Surrogate-model predictions

compound  method  remark  result
interface between Ag(111) and Ta2Si(101) (CuAl2 structure)  ML-estimated r2SCAN+rVV10  this method has passed no lab check, and failed one on pairs that react  ideal work of separation (W_sep) 2.5 J/m²
Mo3Te4(10-11) [R-3] with a NbSe3(001) [P21/m] overlayer  ML-estimated r2SCAN+rVV10  -  separation work 0.4 J/m²
W2B(001) [I4/mcm] with a WN(10-12) [P-6m2] overlayer  ML-estimated r2SCAN+rVV10  -  separation work 5.9 J/m²